Properties predicted by machine learning

Q: What does ML-r2SCAN+U give for Y2MnHfO6 (space group P2_1/c)?
A: The static k value is 22.9.

Q: What does ML-r2SCAN+rVV10 give for the OsThSe4 homobilayer (remark: this method failed a lab check)?
A: The ideal work of separation is 0.344 J/m².

Task: estimate the ML-HSE06 on a learned potential's paths result for V_Sn migration in SnSi2O5 (space group P-1) (ion charge: 2, path: the easiest).
Answer: migration energy ΔEm 1.44 eV

Task: estimate the ML-r2SCAN on a learned potential's paths result for V_P migration in TlInP2 (space group P-4m2) (path: the easiest).
Answer: migration energy ΔEm 1.22 eV

Task: estimate the ML-r2SCAN meta-GGA result for NaAlSi7Sb2 (space group P2_1/m) (temperature: 300).
Answer: isotopically pure average lattice thermal conductivity at 300 K (r2SCAN, BTE) 5.3 W/(m·K)

Q: What does ML-HSE06 hybrid DFT give for Sb_Si in ZnSiN2 (space group Pna2_1) (remark: further charges may be stable)?
A: The trap level Et − Ev (+1/0) is 3.86 eV.

Q: What does ML-HSE06 hybrid DFT give for CsCoBr3·2H2O (space group Pcca)?
A: The estimated VBM–CBM gap is 4.15 eV.

Task: estimate the ML-r2SCAN meta-GGA result for LiSc(SeO4)2 (space group I-4).
Answer: ε∞ 3.80

Task: estimate the ML-r2SCAN+rVV10 result for amorphous Te65Ba35 oxide (remark: a learned potential made the glass).
Answer: formation energy -1.78 eV per atom

Task: estimate the ML-r2SCAN+rVV10 result for the ZrN (100)–1L-TiS3 interface.
Answer: unrelaxed work of adhesion 2.78 J/m²

Q: What does ML-r2SCAN+rVV10 give for Sc2SiC (space group P6_3/mmc)?
A: The compression modulus is 115 GPa.

Task: estimate the ML-r2SCAN with HSE06 band edges result for Zn vacancy in KBe2ZnSn2As5 (space group P21/c) (remark: further charges may be stable).
Answer: trap level Et − Ev (0/-1) 0.10 eV

Q: What does ML-r2SCAN meta-GGA give for the C_Ru + Ru_C antisite pair in LaRu3C (space group Pm-3m) (charge: 0)?
A: The swap energy ΔE_swap for two nearby atoms is 5.02 eV.

Task: estimate the ML-r2SCAN+D4 result for the (001) surface of GeTaTe6 (space group C2/m).
Answer: electron work function 4.62 eV

Task: estimate the ML-r2SCAN meta-GGA result for Ni2Pt3Al4 (space group C2/m).
Answer: estimated VBM–CBM gap 0.00 eV

Task: estimate the ML-HSE06 hybrid DFT result for Pt_i in NiPt3S4 (space group P4_2/m) (remark: further charges may be stable).
Answer: trap level Et − Ev (0/-1) 1.21 eV

Q: What does ML-r2SCAN meta-GGA give for Pb in Rh at 850 K?
A: The GB segregation free energy is -0.86 eV.

Task: estimate the ML model of a dielectric-dependent hybrid + SOC result for the AgTaxNb1−xO3 (x = 0.75)/PbHfxTi1−xO3 (x = 0.5) heterojunction, strained to AgNbO3 (001) (remark: this method failed a lab check).
Answer: barrier height for electrons going from AgTa0.75Nb0.25O3 to PbHf0.5Ti0.5O3 0.60 eV

Q: What does ML-r2SCAN+rVV10 give for a neutral Cs vacancy in Cs2TlSb7 (space group P-1) (Cs-rich)?
A: The formation energy E_f is 2.64 eV.

Q: What does ML-r2SCAN meta-GGA give for V_O× in Ca11Y2Si3O20 (space group P2_1) (under oxygen-rich conditions)?
A: The formation energy E_f is 6.28 eV.

Task: estimate the ML-r2SCAN meta-GGA result for Cu2CrO4 (space group C2/c) (remark: without LO-TO splitting).
Answer: highest Γ-point phonon frequency 762 cm⁻¹

Q: What does ML-r2SCAN meta-GGA give for a Ta3InSe2(10-12) slab (space group P6_3/mmc)?
A: The electron work function is 4.01 eV.

Task: estimate the ML-r2SCAN+rVV10 with HSE06 band edges result for the layered LiNbO2 (0001)/cubic PbSe (110) heterointerface, lattice match 3.
Answer: barrier height for holes going from LiNbO2 to PbSe 0.83 eV

Task: estimate the ML-r2SCAN meta-GGA result for TiAlCr2C3N (space group R3m).
Answer: compression modulus 275 GPa